Surrogate-model predictions

ML-HSE06 run on monoclinic HfO2, W on Hf's site next to W on Hf's site (remark: shallow levels aren't counted) finished: +1/0 ionization level above the VBM = 3.57 eV
ML-HSE06 run on α-Al2O3, C_O-Li_Al complex (remark: shallow levels aren't counted) finished: energy of the +1/0 transition above the valence band top = 3.27 eV